Estimates, from a fitted model

# ML-estimated forbidden gap [eV]; ML-estimated highest zone-centre phonon frequency [cm-1]; ML-estimated Debye temperature [K]; ML-estimated volume per atom [Å³]
Pb$_{0.48}$Ge$_{0.52}$Se 0.79 213 167 26.0
Ca3CeH3O6 4.08 2485 414 12.34
Cs$_{0.92}$Rb$_{0.08}$Sn$_2$Br$_5$ 3.26 178 126 34.3
C$_3$Dy$_2$K$_2$O$_{10}$ 5.85 1437 368 13.31
Co0.95Zn0.05Se 0.79 272 251 17.36
Cs2SnF6 7.80 564 174 19.76
Ag$_{11}$NaO$_{16}$V$_4$ 2.10 850 218 14.21
Mg$_2$Ga$_2$Se$_{1.4}$O$_{0.6}$S$_3$ 3.14 593 291 20.7
La10Te14O 1.14 209 198 32.4
Ca$_4$OBr$_{0.5}$Cl$_{5.5}$ 6.85 405 289 22.8
AgFHgS 2.31 401 138 18.64
AsLaNb$_4$O$_{11}$Zn 1.66 817 450 12.86
Cu0.12Ag1.88S4SiZn 3.16 530 267 20.5
CFRbS$_3$Sn 2.83 1076 177 24.4
Ga$_2$Te$_{0.6}$Se$_{2.4}$ 2.00 283 225 26.7
Ag$_5$RbTe$_3$ 0.61 165 136 26.7